Provenance: each value below was estimated by a machine-learned model emulating the named method, and none was calculated or measured. Some random noise has been added.

What does estimated HSE06 give for the total binding energy (fully separated minus clustered, neutral charge states throughout) of a vacancy decorated with three P and one Ga on adjacent substitutional sites in silicon? 6.4 eV.
The estimated HSE06 result for the binding energy of SiGe containing N on the Si sublattice and an extra vanadium atom between lattice sites as nearest neighbours (remark: all defects neutral) is about 2.7 eV.
Entry for the defect in Si (Fd-3m) made by adding interstitial H to the MgV complex: estimated HSE06 trapping energy (energy released when the neutral cluster binds one more neutral interstitial) = 2.43 eV.
With exchange and correlation described by estimated HSE06, the overall cluster binding energy (all species neutral, positive when more stable than the fully separated parts) for a monovacancy with one S and one Ga substituted in its first shell in Si is 4.3 eV.
Result for the dopant-decorated vacancy Mg2V in germanium with one N atom in an interstitial position attached (remark: all defects neutral), estimated HSE06 level, incremental interstitial binding energy: 3.7 eV.
We report the estimated HSE06 total binding energy (neutral cluster relative to all its separate neutral parts, positive if bound) for a vacant site bordered by one B and three S in substitutional positions in silicon as 9.4 eV.
Property: defect binding energy (pair and separate parts all uncharged, positive means bound); system: Si (Fd-3m) containing S occupying one Si site and W at an interstitial site as nearest neighbours; estimated HSE06 value: 0.7 eV.
